Ti2MnAl3GaNi3 (Pmmm, #47) | ML-r2SCAN | colour parameter L* 76
In0.25Al0.75As0.4375P0.5625/In0.4375Al0.0625Ga0.5P on GaAs(110) | ML-HSE06+SOC | estimated bandgap of In0.25Al0.75As0.4375P0.5625 2.0 eV
CaYZnIn (P4mm, #99) | ML-r2SCAN | stiffness coefficient c11 79 GPa
CuSiP (R3m, #160), at 300 K | ML-r2SCAN | volumetric specific heat at constant volume 1.9 MJ/(m³ K)